README: all listed values are machine-learned estimates of what the stated method would give and should not be cited as calculations or measurements. Some random noise has been added.

Using estimated r2SCAN, we find that the interface segregation energy for a single Be atom replacing Si at the junction of NiSi2 (fluorite type) and Si(110) (remark: an idealized interface) is about -2.5 eV.
The binding energy obtained with estimated HSE06 for the Cu-on-Ge substitution and a monovacancy on neighbouring sites in Ge (Fd-3m) (remark: all defects neutral) is 1.1 eV.
At the estimated r2SCAN+rVV10 level, the film-substrate work of separation (including relaxation, with the impurity remaining on the surface where it is more stable) for In(101) on orthorhombic perovskite-type YAlO3(100) with 5.3 atoms of C per square nanometre where the two meet (remark: this method failed a lab check: a work of adhesion's change between two substrates) is about 0.7 J/m2.
For the pair stabilization energy (energy saved by combining two neutral defects into a neutral complex) for a defect pair in monolayer WSe2 with one Pd atom adsorbed on the sheet next to a single Bi atom replacing W, the estimated HSE06 value is 2.3 eV.
Estimated HSE06 defect-pair binding energy for the 1NN complex of an interstitial Pt atom with Fe on the Si sublattice in SiGe (remark: all defects neutral): 1.60 eV.
Using estimated HSE06, we find that the neutral-pair binding energy for Hf on the Ge sublattice directly beside the H_Si substitutional defect in SiGe, ordered as zinc blende (the real alloy is random) is 2.02 eV.
[estimated r2SCAN] The interface segregation energy (lowest-energy interface site minus semiconductor bulk site) for one S atom in place of a host Ge atom at the In/Ge(111) interface (remark: an idealized interface) is about -1.98 eV.
Within the estimated HSE06 approximation, the pair binding energy (energy of the isolated neutral defects minus that of the neutral pair) for Au at an interstitial site and the W_i defect side by side in GaSb (F-43m) takes the value 0.3 eV.
The estimated HSE06 value of the pair binding energy (energy of the isolated neutral defects minus that of the neutral pair) for a complex of a vacancy left by a missing W atom and a single Au interstitial at nearest-neighbour separation in bulk 2H-WS2 is 2.4 eV.
For the relaxed interfacial work of separation of the TiN(001)/MnP-type NiGe(210) interface after the addition of F impurities at 9.0e14 cm⁻² (remark: not checked against measurements), estimated r2SCAN yields 0.10 J/m².
We consider substitutional P with the Ni_i defect as its nearest neighbour in silicon, for which the estimated HSE06 neutral binding energy (referenced to the two isolated neutral defects, positive if pairing is favoured) is 0.6 eV.
The predicted pair binding energy for the Mg_Si substitutional defect paired with a vacant O site at nearest-neighbour distance in hafnon, HfSiO4 (remark: all defects neutral), using estimated HSE06, is 6.5 eV.
